However they are worded, all statements below give machine-learned estimates of the named method's results, not calculations or measurements. Some random noise has been added.

Within ML-predicted r2SCAN, the segregation energy for Sb (arsenic type) on Ge(001) with the N-on-Ge substitution at the interface (remark: an idealized interface) comes to -1.4 eV.
Note that the ML-predicted r2SCAN dopant segregation energy (best interface site relative to the semiconductor interior, negative if the interface is preferred) for a single W interstitial in the interfacial region of ZrSi2/Ge(111) (remark: an idealized interface) is about -3.0 eV.
The ML-predicted r2SCAN result for the interface segregation energy of the S interstitial at the buried interface of Ti2Ga3 (relaxed from COD 1522704)-covered Ge(111) (remark: an idealized interface) is -2.2 eV.
Turning to an interstitial O atom where amorphous Hf0.5Zr0.5O1.45N0.36 meets Si(001) (remark: an idealized interface; a learned potential made the glass), the ML-predicted r2SCAN interfacial segregation energy amounts to -1.59 eV.
